Within ML-r2SCAN with HSE06 band edges, ZnO (0001) covered by RhBi (remark: this method failed a lab check) is found to have an n-type barrier height of -0.6 eV.
Within ML-r2SCAN+rVV10 with HSE06 band edges, the monoclinic MoO₂ (010)/CoAsS (010) interface (remark: this method failed a lab check) is found to have an n-type barrier height of 0.7 eV.